# Output of a DFT surrogate for materials that may not exist (not simulated directly)

With ML-r²SCAN+rVV10, we obtain for La3TiSe6 (Cmc2_1, orthorhombic) (T = 300 K) a median phonon lifetime (heat-carrying modes) of 15.2 ps.
With ML-r²SCAN+U, we obtain for TiMn2O6 (P4_2/mmc, tetragonal) (T = 300 K) a median phonon lifetime (heat-carrying modes) of 8.0 ps.
Calculations on Ga2BiP9O27 (Cmcm, orthorhombic) (T = 300 K) with ML-r²SCAN yield a median phonon lifetime (heat-carrying modes) of 4.7 ps.
With ML-r²SCAN, we obtain for Nd4MnOS6 (P6_3mc, hexagonal) (T = 300 K) a median phonon lifetime (heat-carrying modes) of 1.74 ps.